Predictions of a model fitted to DFT for known or invented materials (not simulated directly).

We ran ML-r2SCAN+U on the Am–Ce antisite pair in Ce<sub>6</sub>AmO<sub>12</sub> (R-3, rhombohedral) (charge: 0) and found that its site-exchange energy for two neighboring atoms is 0.55 eV.